Sr3YPt [P2/m, No. 10] by ML-DFT-r2SCAN → cohesive energy 3.44 eV/atom
Cs4CdO4 [C2/m] by ML-DFT-r2SCAN → cohesive energy 2.82 eV/atom
BaHf(PO4)2 [P-1] by ML-DFT-r2SCAN → cohesive energy 6.25 eV/atom
CuAlGeAs3 [C2, No. 5] by ML-r2SCAN+rVV10 → cohesive energy 3.71 eV/atom